Calculated results with some random noise added

diamond, Be on C's site next to S on C's site by approximate HSE06 (remark: at or just beyond a band edge in HSE06) → thermodynamic +1/0 level above the valence band -0.73 eV